Rough figures, taken from calculations and perturbed at random.

Entry for Ca on Zr's site next to Cl on O's site in monoclinic ZrO2 (P21/c) (remark: the host may rearrange around Ca_Zr(0)): approximate HSE complex binding energy for neutral defects (energy cost of separating the pair) = 4.29 eV.
For the grain boundary segregation free energy for I in Al at 500 K, the approximate r²SCAN value is about -1.8 eV.
Checked the approximate HSE E_CBM - E(2+/+) for the Ge–O complex (Ge_Si–Oᵢ) in alpha-quartz O₂Si (No. 154) and got about 7.22 eV.
Approximate r²SCAN puts the E(+/0) - E_VBM for the Mg–vacancy complex (Mg_Al–Vac_O) in sapphire (Al₂O₃) at about 2.74 eV.
The short answer is that the approximate r²SCAN interface segregation energy E_seg with respect to bulk Ge for the GaAs/Ge(001) heterojunction with S replacing an interfacial Ge atom (sheet concentration of 0.78×10¹⁴ atoms/cm²) is -0.7 eV.
For a system consisting of the vacancy–H complex (Vac_Zn–Hᵢ) in wurtzite OZn, the approximate HSE complex binding energy for neutral defects (energy cost of separating the pair) is about 4.2 eV.
Entry for the In–Lu complex (In_Hf–Lu_Hf) in m-HfO₂ (remark: the host may rearrange around In_Hf–Lu_Hf(0)): approximate HSE complex binding energy for neutral defects (energy cost of separating the pair) = 1.7 eV.
According to approximate r²SCAN, the W_sep (unrelaxed) for largely disordered Ca/amorphous HfO₂, interfacial oxygen 4.5 nm⁻² (remark: a learned potential made the glass) equals 3.46 J/m².
We consider Ti-vacancy-assisted migration of Ti-site Ga in O₂Ti (No. 136, rutile, net charge -5) (remark: The guest and the vacancy have formal charges of one sign, so they may repel, and be kept together only by the definition), for which the approximate r²SCAN Em in the (0 0 1) plane is 1.6 eV.
Going by approximate r²SCAN, the interface segregation energy E_seg with respect to bulk Si for the GaP/Si(001) heterojunction with B replacing an interfacial Si atom (sheet concentration of 1.69×10¹⁴ atoms/cm²) should be about -0.2 eV.
The approximate HSE value of the metastable E_CBM - E(+/0) for the F–F complex (F_O–F_O) in theta-Al₂O₃ (No. 12) is about 2.15 eV.
In the approximate r2SCAN+rVV10 with HSE06 band edges description of a bilayer with Mo₀.₅W₀.₅Te₂ on top of WSSe (remark: this method failed a lab check: barrier for holes), the valence band offset of WSSe with respect to Mo₀.₅W₀.₅Te₂ is -0.18 eV.
The approximate r²SCAN interface segregation energy E_seg with respect to bulk Si for As_Ge or As_Si at the interface between Si and the Si₀.₇₅Ge₀.₂₅(001) substrate (sheet concentration of 0.83×10¹⁴ atoms/cm²) (remark: the alloy is an ordered stand-in) is about 0.06 eV.
The approximate HSE06 + spin-orbit coupling conduction band offset of In₀.₀₆₂₅Al₀.₉₃₇₅As with respect to Al₀.₆₈₇₅Ga₀.₃₁₂₅As₀.₅₆₂₅Sb₀.₄₃₇₅ for the Al₀.₆₈₇₅Ga₀.₃₁₂₅As₀.₅₆₂₅Sb₀.₄₃₇₅/In₀.₀₆₂₅Al₀.₉₃₇₅As heterojunction (substrate: InP(001)) is -0.29 eV.
For reference, the approximate HSE E_CBM - E(+/0) for the Pt–Sb complex (Pt_Si–Sb_Si) in diamond cubic Si is about 1.1 eV.
Using approximate LDA (VASP, on a learned potential's structure), we find that the GB segregation energy E_seg per defect for a Σ5(310) grain boundary in Cu with C in hole 1 and C in hole 3 is -0.59 eV.
According to approximate r2SCAN+rVV10 with HSE06 band edges, the valence band offset of CdSiAs₂ with respect to NaYS₂ for tetragonal CdSiAs₂ (110)/rhombohedral NaYS₂ (0001) equals 0.2 eV.
